Estimates from a network trained on simulations (not first-principles results):

Task: estimate the ML-DFT-r2SCAN result for K2Al2GeF12 (Pca21).
Answer: density 3.15 g/cm³

Q: What does ML-r2SCAN+rVV10 give for LaAgSnTe₃ (Cmcm)?
A: The hole density of states mass is 1.15 m_e.

Q: What does ML-DFT-r2SCAN give for Al₂Ca₃Rh (P6₃/mmc)?
A: The states at the Fermi level is 0.560 per eV per atom.

Q: What does ML-DFT-r2SCAN give for ZrNi2Sn2 (P4/nmm)?
A: The states at the Fermi level is 0.415 per eV per atom.

Task: estimate the ML-r2SCAN+rVV10 shifted to the HSE06 gap result for Na4InGa3Sb16 (C2/c).
Answer: refractive index at 589 nm 4.68

Q: What does ML-DFT-r2SCAN give for Y8Ti3AlIr12 (P-3m1)?
A: The unscreened plasma energy of free electrons is 3.17 eV.

Task: estimate the ML-DFT-HSE06 result for RbZnBr₃ (P6₃/mmc).
Answer: volume 31.7 Å³ per atom

Q: What does ML-DFT-r2SCAN give for SrAg₃Si (P4/nmm)?
A: The permittivity at 633 nm (ε2) is 19.0.

Q: What does ML-DFT-r2SCAN give for KBaSc₅O₉ (P2₁/c)?
A: The highest longitudinal phonon frequency at gamma is 733 cm-1.

Q: What does ML-DFT-r2SCAN give for Al₆NiCu₅ (Pmmm)?
A: The resistivity times mean free path along best axis is 12.1 ×10⁻¹⁶ Ω m².

Q: What does ML-DFT-r2SCAN give for Mn₃NiAu₁₂ (P4/mmm)?
A: The spin polarisation of current is 30 %.

Q: What does ML-DFT-r2SCAN give for K₂ZrNpN₄ (P2/m)?
A: The distance to the next conduction band of its spin is 0.07 eV.

Task: estimate the ML-r2SCAN+rVV10 result for Na₂DyHoBr₈ (Imm2) (absolute temperature 300 K).
Answer: lattice thermal conductivity (c) 0.48 W/(m K)

Task: estimate the ML-r2SCAN with spin–orbit coupling result for La₄Zn₆Te₃P₆S₁₈ (P1).
Answer: r2SCAN gap with the coupling 1.48 eV

Q: What does ML-HSE06 with spin–orbit coupling give for InGaSb (In content 31.25%)/Hg₀.₅₆₂₅Zn₀.₄₃₇₅S₀.₆₈₇₅Se₀.₃₁₂₅, strained to InAs₀.₇₅P₀.₂₅ (001)?
A: The predicted first layer's gap is 0.394 eV.

Task: estimate the ML-DFT-HSE06 result for GaNbVO₆ (P4₂nm).
Answer: predicted least direct gap 3.02 eV